Learned estimates of DFT results for real and hypothetical materials

When Cs5Se3H in #81 is calculated with ML-r²SCAN+rVV10, the gap slope with pressure is 134 meV/GPa.

We ran ML-DFT-r2SCAN on AlBaBO4 in #14 and found that its gap slope with pressure is 75 meV/GPa.

When V2Al2O7 in #227 is calculated with ML-r²SCAN+U, the gap slope with pressure is -1 meV/GPa.

We ran ML-r²SCAN+U on Nb4FeMgO12 in #1 and found that its gap slope with pressure is -26 meV/GPa.